| Crystal | Method | Remark | Estimated optical gap E_opt from Tauc extrapolation [eV] |
|---|---|---|---|
| amorphous Fe39Al34Hf27 oxynitride with 14% N | ML-r2SCAN with HSE06's shift | a learned potential made the glass; this method failed a lab check | 3.92 |
| a-TiO2-TeO2-Nb2O5-Ta2O5 (29.9 mol% TeO2, 13.8 mol% Nb2O5 and 6 mol% Ta2O5, balance TiO2) | ML-r2SCAN with HSE06's shift | a learned potential made the glass; this method failed a lab check | 3.84 |